Estimates, from a fitted model

For each compound: ML-estimated E_g [eV]; ML-estimated compression modulus [gigapascals]; ML-estimated elastic modulus E [gigapascals]; ML-estimated highest optical mode frequency [cm⁻¹]; ML-estimated heat of formation [eV/atom]
Cr0.4Al1.6Pb2O7, 2.65, 65, 78, 930, -1.98
Ni$_{3}$SrRuO$_{6}$ [R$\bar{3}$c, rhombohedral], 0.82, 151, 160, 660, -1.59
BaK2SnO4, 3.79, 58, 71, 619, -2.20
Ba$_{3}$AuIS$_{4}$, 2.18, 35.9, 40, 399, -1.68
K4Ga1.5Fe0.5O5, 3.10, 54, 51, 699, -1.95
Be$_{1.92}$Mn$_{0.08}$SiO$_{4}$, 6.60, 204, 250, 1147, -3.12
Al3Cu0.1Ag0.9As2Se2, 2.10, 67, 72, 415, -0.66
TlBiO$_{2}$, 2.11, 27.7, 39, 498, -1.04
MgHfN$_{2}$, 2.58, 193, 360, 613, -1.69
NaInGe$_{3}$Se$_{8}$, 2.22, 25.2, 33, 320, -0.53
CdBi$_{38}$O$_{58}$, 2.94, 58, 74, 615, -1.22
BaCu2S1.7Se0.3, 1.78, 64, 76, 295, -1.11
MnSiSe4, 1.69, 30.7, 42, 469, -0.57
RbTmS1.9Se0.1, 3.76, 48.2, 73, 279, -2.12
AgLa$_{0.95}$Ce$_{0.05}$GeS$_{4}$, 2.71, 48.6, 58, 410, -1.17
Sr$_{2}$Cu$_{0.25}$Ni$_{0.75}$Br$_{2}$O$_{2}$, 2.25, 48.1, 65, 577, -2.31